Estimates, from a fitted model

ML-estimated elastic constant c12 [GPa]
YPd₅P (No. 123), 140
NiAg, 100
K3CaTePtF7, 26
CsRb₂Cd₂Br₇, 11
Al0.736Ga0.064Co6.32W0.88, 170
Tl₉CdP₃O₁₆, 31
Pr₅Tl₃, 38
MnHBr (No. 129), 26
GeC, 110
Fe₁.₆₅Ni₀.₃₅, 130
Ir0.52Ru0.48, 210
Hg₄Tl₁₂I₁₉, 12
AgH, 61
SbO, 29
VGe2Sn, 58
Cd₂Si (No. 225), 42
Sc(MnSi)₆, 90
Hf₃MgGa₉, 71
TiC₀.₈₆₄₅O₀.₀₄₅₅, 110
BaCrS₄, 24
BaLi₀.₉₈Na₀.₀₂F₃, 45
PrHg3, 52
LiClO₃, 16
AlZn₂, 54
K₂SeF₆, 16
Co₀.₉₆Ge₀.₀₄, 160
Ge₃Mn, 38
YTl₀.₀₈B₁.₉₂, 54
Y₀.₈₅Mn₀.₁₅B₆, 36
Fe₀.₄₅Ni₀.₅₅, 130
Al₀.₉₉Bi₀.₀₁, 57
Nb₀.₃₆Mg₀.₆₄PbO₃, 78